Estimates, from a fitted model

# ML-estimated band gap [eV]; ML-estimated Debye temperature Θ_D [kelvin]; ML-estimated hardness [GPa]; ML-estimated thermal conductivity [W/(cm K)]; ML-estimated enthalpy of formation from the elements [eV per atom]
Ag1.99Te0.5S0.5 (P2_1/c): 0.38 149 0.352 0.00228 -0.12
K2Na0.92Cs0.08FeH6: 2.48 359 2.19 0.0194 -0.27
Bi1.21Fe0.79Te1.7Se1.3 (R-3m): 0.08 152 1.00 0.0104 -0.27
Ca0.8Sr0.2WO4 (I41/a): 4.91 328 4.15 0.0298 -2.78
Ba3Y1.8La0.2P4S16: 3.40 253 2.39 0.0096 -1.40
Rb0.75K0.25Ti2BiO6: 3.29 385 5.6 0.0155 -2.64
NaIn0.9Ga0.1Te2: 1.48 155 0.93 0.0065 -0.69
CdS0.25Te0.75: 1.47 166 0.86 0.0204 -0.56
Zn2Sb2Te5: 0.77 173 0.94 0.0086 -0.28
Cs4F8ILiTc: 2.66 175 1.74 0.0069 -2.75
Mn2S0.75Te0.25Se: 2.42 227 1.77 0.0186 -0.83
Ba2Sb0.66As1.34S5: 1.90 216 1.21 0.0070 -1.24
GaTeSn: 0.90 180 1.45 0.063 -0.37
HgN2Sn2: 0.93 207 3.50 0.094 0.10
Sr7.177Ca0.83Si2.043Bi7.949Se24: 0.88 189 1.31 0.00452 -1.08
F2Na2O6Se2Zr: 4.73 320 2.64 0.0129 -2.18
Cs2Mg0.56Hg5.44O7: 2.27 156 2.02 0.0089 -0.92
Y4GaSbSe9: 1.44 241 3.28 0.0069 -1.56
LuO3Y (Pnma): 6.08 444 8.4 0.0296 -3.91
As9K3O32Ti4: 3.32 411 5.4 0.0270 -1.99
KPd3Se7SiY: 1.38 189 2.87 0.0110 -0.87
CeCuNbO3: 1.09 379 8.4 0.0282 -2.58
CdS5Sr2: 2.50 262 2.52 0.0132 -1.43
AlNdTe3: 1.08 194 2.11 0.0074 -1.16
CsGe2O7Ta: 4.63 353 5.9 0.0180 -2.37
Ga3Lu2O12Yb3: 4.15 428 11.8 0.0474 -3.27
Sr2CdS3: 3.12 272 2.12 0.0163 -1.85
Cu0.01Zn0.99Te: 2.25 224 1.16 0.106 -0.60
ClSiTb3Te6: 1.18 189 2.62 0.0068 -1.30
MoNb12O33: 3.25 464 6.9 0.0270 -2.76
CsS3Tm: 2.51 210 2.19 0.0110 -1.71
CaHI0.25Cl0.75: 4.75 302 1.60 0.0223 -1.63